Crystal	Symmetry	Functional	Predicted energy band gap [eV]
SrCaMn2O6	Cmmm	ML-HSE	1.91